Estimated by a model fitted to DFT

| Formula | Theory | Remark | Work of separation [J m⁻²] |
|---|---|---|---|
| rhombohedral Sb(01-15)/hexagonal CdSe(0001)A interface | ML-estimated r²SCAN+rVV10 | this method failed a lab check: work of separation | 0.65 |
| tetragonal Cu₂HgGeS₄(001)/orthorhombic FeP₂(101) interface | ML-estimated r²SCAN+rVV10 | - | 1.11 |
| trigonal PtS₂(0001)/rhombohedral NaRhO₂(10-14) interface | ML-estimated r²SCAN+rVV10 | - | 0.93 |
| cubic Ir(111)/rhombohedral KPrTe₂(0001) interface | ML-estimated r²SCAN+rVV10 | this method failed a lab check: work of separation | 0.6 |